Formula; Space group; Case; Functional; Remark; Result
CsTe₂Y; P6₃/mmc; (20-23) slab; ML-r²SCAN+rVV10; -; γ_surf 0.46 J/m²
Na on GaN(0001); -; -; ML-r2SCAN; -; interfacial energy γ 1.35 J/m²
C₁₄H₁₀N₄; P-1; -; ML-r²SCAN+rVV10; -; effective mass of electrons 4.2 m₀
Cr(VO)2(AsO4)2; P21/c; -; ML-r²SCAN+U; -; rigidity modulus 54 GPa
In14CuP16; P-1; (1-10) surface; ML-RPBE; -; energy of oxygen adsorption with the revised Perdew–Burke–Ernzerhof (RPBE) functional 0.21 eV
RhGa on Si(001), with segregated Ba; -; -; ML-r²SCAN with HSE06 band edges; this method failed a lab check; electron barrier height 0.48 eV
Fm-3m CaS(100) on Ibam SiSe2(100); -; -; ML-r²SCAN+rVV10; this method failed a lab check; ideal work of separation (W_sep) 0.23 J/m²
B₃O₁₂PaTa₂; C2/m; -; ML-r2SCAN; -; effective mass of electrons 12.1 m₀
Y3Ni2Al6; Im-3m; -; ML-r2SCAN; -; estimated E_g 0.00 eV
Ag₁₃Zn₂; P-1; (10-1) slab; ML-r2SCAN; -; electron work function 4.24 eV
CdSSe (Se fraction 0.9375)/InAs heterostructure, strained to ZnTe (001); -; -; ML-HSE06+SOC; this method failed a lab check; CBO (second layer − the first layer) -0.28 eV
nickel-cobalt-boron glass (69 at.% Ni, 21 at.% Co and 10 at.% B); -; -; ML-r2SCAN; a learned potential made the glass; energy of formation 0.07 eV/atom
Li₂S(111)/Rb₂Se(111) interface, lattice match 2; -; -; ML-r²SCAN+rVV10; this method failed a lab check; ideal work of separation (W_sep) 0.29 J/m²
Nb-P-Ti-O glass (cation ratio Nb:P:Ti = 49:36:15); -; -; ML-r²SCAN+rVV10; a learned potential made the glass; Young's modulus of elasticity 64 GPa
BaCuSF; P4/nmm; F vacancy; ML-HSE06; further charges may be stable; trap level E_t − E_v (+/0) 2.02 eV
interface between Y₀.₇La₀.₃O₁.₀₉N₀.₂₇ and In₂AsP; -; -; ML-r²SCAN with hybrid band edges; "a learned potential made the glass; this method failed a lab check"; conduction band offset (insulator minus the semiconductor) 2.21 eV
Al-B-Si-O glass (cation ratio Al:B:Si = 67:28:5); -; -; ML-r²SCAN with HSE06's shift; "a learned potential made the glass; this method failed a lab check"; estimated E_Tauc 6.23 eV
bilayer ScGeTe3; -; -; ML-r²SCAN+rVV10; this method failed a lab check; work of adhesion (W_ad) 0.284 J/m²
CuLa₂N₂; I4/mmm; (213) slab; ML-r2SCAN; -; electron work function 2.18 eV
FeGaO₈P₂; C2; -; ML-r²SCAN+U; -; heat of formation -2.30 eV/atom
As₃Cd₄K; P4/mmm; -; ML-r2SCAN; without LO-TO splitting; highest optical phonon frequency at Γ 187 cm^-1
InAs/InAlAs (In fraction 0.8125) heterostructure, strained to In₀.₂₅Al₀.₇₅As (001); -; -; ML-HSE06+SOC; this method failed a lab check; VBO (first layer − the second layer) 0.16 eV
Al-Ta-Si-O glass (cation ratio Al:Ta:Si = 51:34:15); -; -; an ML model of a learned potential; -; dens. 4.57 g cm⁻³
Ba0.5Pb0.5Hf0.75Ti0.25O3/NaSbO3 on LaScO3(001); -; -; an ML model of a dielectric-dependent hybrid+SOC; this method failed a lab check; VBO (first layer − the second layer) 1.05 eV
Cu₄Pd₆RhTh₂; P-3m1; -; ML-PBEsol; -; K_0 164 GPa
BeC₂Cr₂; I4/mmm; (103) slab; ML-RPBE; -; RPBE E_ad(NH₃) -0.75 eV
InSeSi; Pnma; -; ML-r²SCAN+rVV10; -; rigidity modulus 19.3 GPa
boron-nitrogen glass (56 at.% B and 44 at.% N, 2.467 g/cc); -; -; ML-r2SCAN; a learned potential made the glass; total dielectric constant (electronic + ionic) 8.2
Cu₃Gd; R-3m; -; ML-r2SCAN; -; plasma energy 3.56 eV
Cu(111)/monolayer ZrSe₃ junction; -; -; ML-r²SCAN+rVV10; -; energy per unit area to separate the interface into unrelaxed slabs 1.52 J/m²
CuPd(110) on Mo-ended Mo3Si(001) (A15 structure); -; -; ML-r²SCAN+rVV10; this method failed a lab check; separation work 3.79 J/m²
Sc15As8; P-4m2; (115) surface; ML-RPBE; -; energy of hydrogen adsorption with the revised Perdew–Burke–Ernzerhof (RPBE) functional -1.15 eV